{"formula": "LiTi2N", "sg": "P6_3/mmc", "case": "(10-10) surface plane", "xc": "ML-r²SCAN", "vacuum work function [eV]": 3.37}
{"formula": "Sr2Al2Si", "sg": "C2/m", "case": "(100) surface plane", "xc": "ML-r²SCAN", "vacuum work function [eV]": 2.68}
{"formula": "Hf2C", "sg": "P-3m1", "case": "(01-12) surface plane", "xc": "ML-r²SCAN", "vacuum work function [eV]": 3.51}
{"formula": "PdSnSe", "sg": "P2_13", "case": "(221) surface plane", "xc": "ML-r²SCAN+rVV10", "vacuum work function [eV]": 4.82}
{"formula": "YPdIn5", "sg": "P4/mmm", "case": "(001) surface plane", "xc": "ML-r²SCAN", "vacuum work function [eV]": 4.14}
{"formula": "α-strontium", "case": "(331) surface plane", "xc": "ML-r²SCAN", "vacuum work function [eV]": 2.58}
{"formula": "SrO2Pt3", "sg": "P6/mmm", "case": "(0001) surface plane", "xc": "ML-r²SCAN", "vacuum work function [eV]": 4.92}
{"formula": "Li2LaGa2Ge2", "sg": "R-3m", "case": "(10-14) surface plane", "xc": "ML-r²SCAN", "vacuum work function [eV]": 3.70}